Surrogate-model predictions for possibly hypothetical materials (not first-principles results):

[ML-DFT-HSE06] Ag1 Bi1 O8 W2 in #121: optical dielectric constant = 4.47